Compound & Space group & Functional & RMS Fermi velocity [×10⁵ m/s] \\
\hline
SrLa3Al8 & P3m1 & ML-DFT (r2SCAN) & 3.87 \\